Output of a DFT surrogate for known or invented materials (not first-principles results):

Task: estimate the ML-DFT-r2SCAN result for Al3Fe5Si6TcB [P4/mbm].
Answer: electrical resistivity at 300 K 50 micro-ohm cm

Q: What does ML-r²SCAN+U give for a neutral O-site vacancy (V_O) in sodium tantalum oxide Na2Ta2O5 [P4_2/mmc] (μ_O at the O-rich limit)?
A: The formation energy E_f is 6.3 eV.

Task: estimate the ML-r²SCAN+rVV10 result for the potassium chromium titanium sulfide K2Cr2TiS6 [C2/m].
Answer: electron effective mass m* 3 m_e

Q: What does ML-r²SCAN+rVV10 give for orthorhombic WP2(111) with an orthorhombic Ca2Si(001) overlayer (remark: this method failed a lab check)?
A: The work of separation is 2.1 J/m².

Task: estimate the ML-HSE06+D3 result for Li2HfGa2S6 [I4/m].
Answer: predicted band-gap energy 2.5 eV

Task: estimate the ML-HSE06 + spin-orbit coupling result for Si1−xGex (x = 0.84375)/Si1−xGex (x = 0.5625), coherently strained to (001)-oriented Si0.375Ge0.625 (remark: this method failed a lab check).
Answer: conduction band offset (second layer relative to the first layer) -0.2 eV

Task: estimate the ML-DFT-r2SCAN result for the Pd-Cu-Ga compound Pd3Cu3Ga2 [P-4m2] (remark: without LO-TO splitting).
Answer: highest phonon wavenumber at q = 0 (without LO–TO splitting) 236 cm^-1

Q: What does ML-r²SCAN+rVV10 give for AcCu3Te4Pd3 [P3m1]?
A: The formation energy is -0.5 eV per atom.

Q: What does ML-DFT-r2SCAN give for the Sc-Pd-Ag compound ScPd4Ag3 [I4/mmm]?
A: The plasma frequency ωp is 4.3 eV.

Task: estimate the ML-r²SCAN+rVV10 result for amorphous Zr65W13Zn11Al11 oxide (remark: a learned potential made the glass).
Answer: modulus of elasticity 116 GPa

Task: estimate the ML-DFT-HSE06 result for substitutional Mo on the As site (Mo_As) in Ba(AsF6)2 [P1] (remark: further charges may be stable).
Answer: (0/+1) thermodynamic transition level above the valence band edge 3.8 eV

Q: What does ML-r²SCAN+rVV10 give for cubic CdTe(100) with a rhombohedral RbTbS2(10-14) overlayer (remark: this method failed a lab check)?
A: The work of separation is 0.5 J/m².

Q: What does ML-HSE06 with spin-orbit coupling give for the calcium tin telluride CaSn2Te3 [P-3m1]?
A: The predicted band-gap energy is 0.6 eV.

Task: estimate the ML-HSE06 + spin-orbit coupling result for GaAs0.25Sb0.75/Al0.6875Ga0.3125As0.4375Sb0.5625 on InP(001) (remark: this method failed a lab check).
Answer: conduction band offset (second layer relative to the first layer) 0.4 eV

Task: estimate the ML-r²SCAN+rVV10 result for the yttrium copper sulfide Y4CuS3 [Cmmm].
Answer: rigidity modulus 46 GPa

Task: estimate the ML-r²SCAN+rVV10 result for the La-Ti-Bi compound La7Ti3Bi2 [Fm-3m].
Answer: rigidity modulus 24 GPa

Q: What does an ML model of a dielectric-dependent hybrid + spin-orbit coupling give for β-Al0.5In0.25Ga1.25O3/β-Al0.75In0.25GaO3 on β-Al1.25Ga0.75O3(−201) (remark: this method failed a lab check)?
A: The valence band offset (first layer relative to the second layer) is 0.1 eV.

Task: estimate the ML-r²SCAN+rVV10 with HSE06 band edges result for a monoclinic ZrMo2O8(001)/rhombohedral RbTmO2(10-11) junction (remark: 4f levels left out).
Answer: valence band offset (film relative to the substrate) -1.9 eV

Q: What does ML-r²SCAN+rVV10 give for the rubidium mercury sulfide Rb4Hg14S17 [R-3m]?
A: The predicted band-gap energy is 1.4 eV.

Q: What does ML-GW (G0W0@r²SCAN) give for In8Ge3Sb4As4 [P-1]?
A: The predicted band-gap energy is 0.4 eV.

Task: estimate the ML-DFT-r2SCAN result for the zirconium platinum carbide Zr3PtC [Imma].
Answer: B0 168 GPa

Q: What does ML-r²SCAN+D3 give for glassy Te-Ge (23 at.% Ge, balance Te) (remark: a learned potential made the glass)?
A: The formation energy is 0.1 eV per atom.

Q: What does ML-DFT-r2SCAN give for Mn3CTe [P-4m2]?
A: The B0 is 71 GPa.

Task: estimate the ML-r²SCAN, from the Fermi surface result for YCoGa3Ge [I4/mmm].
Answer: average Drude plasma frequency 3.6 eV